Provenance: each value below was estimated by a machine-learned model emulating the named method, and none was calculated or measured. Some random noise has been added.

ML-predicted HSE06 puts the pair stabilization energy (energy saved by combining two neutral defects into a neutral complex) for the 1NN complex of the Fe_i defect with a single La atom replacing Ge in Ge (Fd-3m) at 2.1 eV.
Checked the ML-predicted HSE06 pair binding strength (energy by which the neutral pair lies below its separate neutral constituents) for substitutional Nb on the Ge site directly beside Mn at a site normally held by Ge in SiGe, ordered as zinc blende (the real alloy is random) and got about 1.20 eV.
Modelling one Mo atom in an interstitial position bound to the dopant-decorated vacancy In2V in Si with ML-predicted HSE06, one finds that the interstitial detachment energy (cost of moving the added interstitial far from the cluster, all species neutral) is 1.59 eV.
The ML-predicted HSE06 functional places the interstitial trapping energy for a dopant-vacancy complex of composition B4V in Si (Fd-3m) after capturing one B atom in an interstitial position (remark: all defects neutral) at 4.2 eV.
For the interstitial binding energy (relative to the existing neutral cluster and a distant neutral interstitial, positive if bound) of the dopant-decorated vacancy N4V in germanium after capturing an extra Hf atom between lattice sites, ML-predicted HSE06 yields 3.5 eV.
Going by ML-predicted HSE06, the neutral complex binding energy for Ag substituting for Ge immediately neighbouring the B interstitial in SiGe should be 3.34 eV.
What does ML-predicted HSE06 give for the incremental interstitial binding energy of one Nb atom in an interstitial position held at the dopant-decorated vacancy S4V in silicon (remark: all defects neutral)? 0.8 eV.
At the ML-predicted HSE06 level, the defect binding energy (pair and separate parts all uncharged, positive means bound) for the first-neighbour pair formed by an extra O atom between lattice sites and a single As atom replacing Ge in SiGe, ordered as zinc blende (the real alloy is random) is about 0.7 eV.
The predicted interstitial detachment energy (cost of moving the added interstitial far from the cluster, all species neutral) for the InV cluster in Ge (Fd-3m) after capturing interstitial B, using ML-predicted HSE06, is about 5.06 eV.
The value we adopt for the ML-predicted HSE06 pair binding energy of SiGe, ordered as zinc blende (the real alloy is random) containing the Au interstitial and an extra S atom between lattice sites as nearest neighbours (remark: all defects neutral) is 1.1 eV.
For a complex of one vacancy and one C and three Bi on adjoining lattice sites in silicon, the total association energy (energy released when the vacancy and all dopants come together, all species neutral) expected from ML-predicted HSE06 is 6.3 eV.
Question: For a complex of one vacancy and two Be on adjoining lattice sites in Ge (Fd-3m) with interstitial Ta attached, what is the incremental binding energy (separate cluster and interstitial minus the combined complex, all neutral) in ML-predicted HSE06? Answer: 2.90 eV.
Turning to the first-neighbour pair formed by Nb at a site normally held by Ge and Au at a site normally held by Si in SiGe, the ML-predicted HSE06 binding energy (separated minus paired, all defects neutral) amounts to 1.31 eV.
In the ML-predicted HSE06 description of interstitial Cl trapped by the vacancy-dopant cluster P3V in Ge (Fd-3m), the attachment energy (one extra neutral interstitial joining a neutral cluster, positive if bound) is about 2.9 eV.
The pair dissociation energy (energy needed to split the neutral pair into isolated neutral defects) that ML-predicted HSE06 assigns to a defect pair in Ge (Fd-3m) with a single Ca atom replacing Ge next to the Cu-on-Ge substitution is 1.79 eV.
Going by ML-predicted HSE06, the binding energy (neutral pair relative to its separate neutral parts, positive if bound) for one C atom in an interstitial position in the first coordination shell of the Co_Si substitutional defect in silicon should be 2.3 eV.
Next is the Hf-on-Si substitution adjacent to interstitial Nb in Si (Fd-3m), where ML-predicted HSE06 puts the binding energy (cost of moving the two defects far apart, all species neutral) at 0.95 eV.
